melt-quenched amorphous germanium-silicon-antimony-tellurium (15 at.% Ge, 26 at.% Si, 36 at.% Sb and 23 at.% Te)
functional: ML-r2SCAN with HSE06's shift
remark: a learned potential made the glass; this method failed a lab check
predicted Tauc band gap: 0.4 eV

AlSrTi in P63/mmc
functional: ML-r2SCAN meta-GGA
resistivity ρ at 300 K: 96 μΩ-cm

CdSe(10-10) contacted by HfRu
functional: ML-r2SCAN meta-GGA
interfacial energy: 0.6 J/m²

Ac2Au3Al5 in P4/mmm
functional: ML-DFT (PBEsol)
predicted bandgap: 0.0 eV

Ni2Zn9Rh3 in P-3m1, (0001) surface
functional: ML-r2SCAN meta-GGA
specific surface energy: 1.3 J/m²

Bi2S4Sr3Te2 in R-3m, for T = 300 K
functional: ML-r2SCAN+rVV10
phonon thermal conductivity of the isotopically pure crystal: 2.4 W/mK

Cd2HfO5TeW in P-1
functional: ML-r2SCAN+rVV10
predicted bandgap: 0.0 eV

melt-quenched amorphous iron-silicon-phosphorus (35 at.% Fe, 44 at.% Si and 21 at.% P)
functional: ML-r2SCAN meta-GGA
remark: a learned potential made the glass; the modulus is about 15% above a fully relaxed glass's
elastic modulus: 160 GPa

amorphous As11Te65Se24
functional: ML-HSE06 hybrid DFT
remark: a learned potential made the glass
predicted E_gap (excl. tail states): 1.3 eV

melt-quenched amorphous germanium-silicon-tellurium (26 at.% Ge, 9 at.% Si and 65 at.% Te)
functional: ML-HSE06 hybrid DFT
remark: a learned potential made the glass
predicted E_gap (excl. tail states): 1.3 eV

bilayer KC2H3O3
functional: ML-r2SCAN+rVV10
remark: this method failed a lab check
work of adhesion (Wad): 0.22 J/m²

melt-quenched amorphous silicon-oxygen-hydrogen (76 at.% Si, 9 at.% O and 15 at.% H, 2.735 g/cm3)
functional: ML-r2SCAN+rVV10
remark: a learned potential made the glass
elastic modulus: 139 GPa

melt-quenched amorphous Si20.7Ti12.7O66.7
functional: an ML model of a learned potential
mass density (ρ): 2.7 g/cm^3

amorphous Si37Ge15Te48
functional: ML-r2SCAN+D3
remark: a learned potential made the glass
ΔE_form: 0.1 eV atom⁻¹

(331)-oriented HgLuRh2 surface in Fm-3m
functional: ML-r2SCAN meta-GGA
specific surface energy: 1.6 J/m²

interface between a-Al0.9Y0.1O1.5 and Si
functional: ML-r2SCAN with hybrid band edges, after melting in r2SCAN
remark: this method failed a lab check
electron injection barrier: 1.6 eV